# Machine-learning estimates for real and hypothetical materials (not simulated directly)

| compound | symmetry | functional | estimated E_gap [eV] |
|---|---|---|---|
| Gd3NbO7 | P-1 | ML-HSE06 hybrid DFT | 4.35 |
| NaAl2VS6 | R3 | ML-HSE06 hybrid DFT | 1.02 |
| francium potassium chromium hydride (Fr2KCrH6) | Fm-3m | ML-HSE06 hybrid DFT | 4.55 |
| silver magnesium telluride (Ag2MgTe2) | P-3m1 | ML-G0W0 with spin-orbit coupling | 1.17 |
| Sr-Ag-Ga compound SrAg4Ga2 | I4/mmm | ML-HSE06 hybrid DFT | 0.00 |
| Ga14Al14Mg3Ca3C12N16 | P-1 | ML-HSE06 hybrid DFT | 2.52 |
| K2LiFeAs2 | Ibam | ML-HSE06 hybrid DFT | 1.47 |
| Sn5H5Br3O5F2 | P-1 | ML-HSE06 hybrid DFT | 3.60 |